Estimates, from a fitted model

Table. ML-estimated formation enthalpy [eV atom⁻¹].
AlBr: -0.88
NaH$_{2}$IO: -1.20
CrIO: -1.49
TiRe$_{1.96}$Sb$_{0.04}$: -0.34
Bi$_{2}$K$_{4}$O$_{5}$: -1.50
K$_{3}$BH$_{6}$: -0.36
CuCaF6: -2.42
Ge$_{3}$Pt: -0.24
CoYS$_{3}$: -1.40
FeCrS$_{3}$: -0.71
P2$_{1}$/c LiBaBF$_{6}$: -3.60
Pt$_{2}$Ta$_{3}$: -0.52
Hg$_{3}$Te$_{2}$BrF: -0.60
P6/mmm Sn$_{6}$YbCr$_{6}$: -0.12
C2/c Zn$_{2}$Zr$_{3}$O$_{8}$: -3.17
CdNaN: -0.01
Ti4Cl: -0.59
scandium monoxide: -3.18
LiBrO$_{3}$: -0.74
TlP$_{3}$F$_{18}$: -2.59
Al5As3Se3: -0.83
Mn$_{2}$Cs$_{2}$SAs$_{2}$O$_{14}$: -1.73
NdTeCl: -2.10
rubidium tetrabromopalladate: -1.41